Output of a DFT surrogate (not simulated directly):

We ran ML-HSE06 on BaCd3O4 (Cmmm) and found that its formation enthalpy is -1.35 eV/atom.
When a tetragonal TlSmTa2O8(100) slab (P4/nnc, No. 126) is calculated with an ML model of the study of adsorption in HSE06 (starting from r2SCAN's structures), the HSE06 adsorption energy of OH is 1.86 eV.